Surrogate-model predictions

formula & system & functional & binding energy (positive if they attract) (Fermi level at mid-gap) [eV] \\
\hline
polar orthorhombic HfO2 & interstitial Cu next to interstitial O & ML-HSE06 & 0.7 \\